1. Ba3Ge4Te (I4/mcm): ML-r²SCAN+rVV10 electron effective mass 0.58 m_e